Surrogate-model predictions

Ge (110) on top of KNdS₂ (0001); estimated r²SCAN+rVV10; W_sep: 0.34 J m⁻²